Surrogate-model predictions

{"compound": "film of hexagonal Ti2AlC(0001) on orthorhombic BaCu2S2(100)", "method": "ML-predicted r2SCAN+rVV10", "remark": "this method failed a lab check: work of separation", "work of separation W_sep [J/m²]": 3.65}
{"compound": "film of monoclinic CuAl(001) on cubic YMg(100)", "method": "ML-predicted r2SCAN+rVV10", "work of separation W_sep [J/m²]": 3.11}
{"compound": "film of hexagonal PdTe(10-10) on monoclinic Ta2Se3(10-1)", "method": "ML-predicted r2SCAN+rVV10", "work of separation W_sep [J/m²]": 0.46}
{"compound": "Ag(111) in contact with Sr-terminated SrVO3(001)", "method": "ML-predicted r2SCAN+rVV10", "remark": "this method has passed no lab check, and failed one on pairs that react", "work of separation W_sep [J/m²]": 0.88}
{"compound": "Pm-3m CoGa(110) on P6/mmm TiB2(10-11)", "method": "ML-predicted r2SCAN+rVV10", "work of separation W_sep [J/m²]": 3.38}
{"compound": "film of tetragonal Nb5Te4(110) on monoclinic Bi2O3(010)", "method": "ML-predicted r2SCAN+rVV10", "remark": "this method failed a lab check: work of separation", "work of separation W_sep [J/m²]": 0.5}
{"compound": "film of cubic ZrC(100) on cubic ScPt(110)", "method": "ML-predicted r2SCAN+rVV10", "work of separation W_sep [J/m²]": 2.18}
{"compound": "film of rutile-type IrO2(110) on rhombohedral Y2C(0001)", "method": "ML-predicted r2SCAN+rVV10", "work of separation W_sep [J/m²]": 5.33}
{"compound": "P63/mmc TaS2(0001) on Im-3m V(111)", "method": "ML-predicted r2SCAN+rVV10", "work of separation W_sep [J/m²]": 3.27}
{"compound": "film of hexagonal WSe2(0001) on rhombohedral Ag3AsSe3(11-20)", "method": "ML-predicted r2SCAN+rVV10", "work of separation W_sep [J/m²]": 0.28}
{"compound": "film of hexagonal Dy(10-10) on cubic MgS(100)", "method": "ML-predicted r2SCAN+rVV10", "remark": "this method failed a lab check: work of separation", "work of separation W_sep [J/m²]": 1.03}
{"compound": "film of orthorhombic K2S3(110) on rhombohedral RbSmS2(0001)", "method": "ML-predicted r2SCAN+rVV10", "work of separation W_sep [J/m²]": 0.48}
{"compound": "F-43m CuI(110) on I-42d CuGaS2(110)", "method": "ML-predicted r2SCAN+rVV10", "work of separation W_sep [J/m²]": 0.34}
{"compound": "I41md TaP(103) on Im-3m V(100)", "method": "ML-predicted r2SCAN+rVV10", "work of separation W_sep [J/m²]": 4.18}
{"compound": "film of orthorhombic TiSi(001) on orthorhombic Fe3Al2Si4(010)", "method": "ML-predicted r2SCAN+rVV10", "work of separation W_sep [J/m²]": 2.59}
{"compound": "film of monoclinic TaTe2(20-1) on tetragonal Th2N2Te(101)", "method": "ML-predicted r2SCAN+rVV10", "remark": "this method failed a lab check: work of separation", "work of separation W_sep [J/m²]": 0.78}
{"compound": "CuZn(110) in contact with MoSi-terminated Mo3Si(001)", "method": "ML-predicted r2SCAN+rVV10", "remark": "this method has passed no lab check, and failed one on pairs that react", "work of separation W_sep [J/m²]": 3.18}
{"compound": "Pnma Cr3C(010) on P63/mmc Pt2Si3(0001)", "method": "ML-predicted r2SCAN+rVV10", "work of separation W_sep [J/m²]": 4.82}
{"compound": "film of rhombohedral LiPb(11-20) on hexagonal ScB2(10-11)", "method": "ML-predicted r2SCAN+rVV10", "work of separation W_sep [J/m²]": 1.68}
{"compound": "film of tetragonal WSi2(001) on orthorhombic InBr(010)", "method": "ML-predicted r2SCAN+rVV10", "remark": "this method failed a lab check: work of separation", "work of separation W_sep [J/m²]": 0.62}
{"compound": "R3m GeTe(11-20) on R-3m Sr2NBr(0001)", "method": "ML-predicted r2SCAN+rVV10", "work of separation W_sep [J/m²]": 0.19}
{"compound": "film of face-centered cubic Ac(111) on cubic PtSn2(111)", "method": "ML-predicted r2SCAN+rVV10", "work of separation W_sep [J/m²]": 1.93}
{"compound": "P42/mnm MoO2(101) on Pnma IrGe(011)", "method": "ML-predicted r2SCAN+rVV10", "work of separation W_sep [J/m²]": 1.6}
{"compound": "film of α-Al(110) on orthorhombic Sb2Se3(100)", "method": "ML-predicted r2SCAN+rVV10", "remark": "this method failed a lab check: work of separation", "work of separation W_sep [J/m²]": 0.66}